Estimates, from a fitted model

For each compound: ML-estimated specific resistance [μΩ cm]; ML-estimated room-temperature thermal conductivity [W/(cm K)]; ML-estimated melting point [K]
TlTa5S8: 340, 0.0247, 1813
HfYGe: 100, 0.108, 2307
Ni2ReB2Ge: 90, 0.135, 1539
EuInNi: 47, 0.174, 1145
CsSr: 58, 0.0487, 554
TlPt2Se2: 79, 0.096, 1125
YCrSb3: 100, 0.085, 1266
Ti4Ru2O: 150, 0.051, 1914
Cu2Cr: 27, 0.325, 1402
Sn2Ga7Nb6Cs: 110, 0.0440, 1584
P63/mmc CdHg3: 23, 0.320, 360
Ce0.99Sm0.01AuAl3: 37, 0.231, 1588
BaFe1.3Co0.7As2: 220, 0.0197, 1500
Eu0.8La0.2Zn2Sb2: 170, 0.0173, 1226
Co3Sm3As3CO4: 240, 0.0394, 1683
C2/m Co7P4: 140, 0.0409, 1434
NdSiPd: 170, 0.066, 1678
Pd2LuGe: 90, 0.099, 1657
HfFe2Ge2: 200, 0.0385, 1577
Co4Cd2Ce2Ge5: 62, 0.081, 1366
BaEuC8: 100, 0.135, 1974
Ta5Ge2: 120, 0.090, 2458